Estimates for ideal, clean interfaces

ML-r2SCAN+rVV10 gives Pd3Te2(021) grown on TiGa3(101) a work of separation (WoS) of 2.45 J/m².
ML-r2SCAN+rVV10 gives LaPd3(111) grown on Ti5Si3(10-10) a work of separation (WoS) of 3.14 J/m².
ML-r2SCAN+rVV10 predicts that InNbO4(110) grown on InGaAs2(100) [zincblende (110)] has a work of separation (WoS) of 0.67 J/m².
ML-r2SCAN+rVV10 predicts that ErSb(100) grown on tetragonal BaTiO3(100) (remark: this method failed a lab check: work of separation) has a work of separation (WoS) of 1.14 J/m².